Rough figures, taken from calculations and perturbed at random.

The relative energy (Si site in bulk-like Si0.5Ge0.5 vs. main interface site) for Tl substituting for Ge or Si at the interface between Si0.5Ge0.5 and the Ge(001) substrate (1.55×10¹⁴ atoms/cm²) (remark: the alloy is an ordered stand-in), according to approximate HSE06 hybrid DFT, is 0.21 eV.
What does approximate HSE06 hybrid DFT give for the ΔE (substituting for Al in AlN atomic layer 2, relative to the main interface site) of Al- or Ga-site Fe at the AlN-on-GaN(0001) interface (2.85×10¹⁴ atoms/cm²)? about 0.0 eV.
The approximate HSE06 hybrid DFT value of the relative energy (N site in bulk-like GaN vs. main interface site) for interfacial N-site Bi in the Al0.25Ga0.75N/GaN(0001) heterostructure (2.85×10¹⁴ atoms/cm²) is about 0.04 eV.
For the E_rel of the interface interstitial vs. the main interface site for Ge on (001)-oriented Si0.25Ge0.75 with N occupying Ge or Si lattice sites at the interface (1.59×10¹⁴ atoms/cm²) (remark: another sort of site lies lower; the alloy is an ordered stand-in), the approximate r2SCAN meta-GGA value is about -1.19 eV.
If you need the E(Ge site, 3rd atomic layer of Ge) − E(main interface site) for the GaAs/Ge(001) heterojunction with Te replacing an interfacial Ge atom (1.55×10¹⁴ atoms/cm²), approximate r2SCAN meta-GGA gives 0.18 eV.
In approximate r2SCAN meta-GGA, the E_rel of the interface interstitial vs. the main interface site associated with the GaAs/Ge(110) interface containing H interstitials (1.46×10¹⁴ atoms/cm²) (remark: another sort of site lies lower) is 0.02 eV.
Method: approximate HSE06 hybrid DFT; property: total energy with the impurity replacing Si in the interior of Si minus that with it at the main interface site; structure: substitutional Be on Ge or Si sites at the Ge/Si(001) interface (1.69×10¹⁴ atoms/cm²); value: about 1.08 eV.
In the approximate r2SCAN meta-GGA description of substitutional Ga on Ge or Si sites at the Si0.5Ge0.5/Si(110) interface (1.19×10¹⁴ atoms/cm²) (remark: the alloy is an ordered stand-in), the relative energy (Si site in bulk-like Si0.5Ge0.5 vs. main interface site) is about -0.1 eV.
Entry for As- or P-site O at the In0.5Al0.5As-on-InP(001) interface (1.43×10¹⁴ atoms/cm²): approximate HSE06 hybrid DFT relative energy when substituting for As in the first In0.5Al0.5As atomic layer (main interface site = 0) = about -0.01 eV.
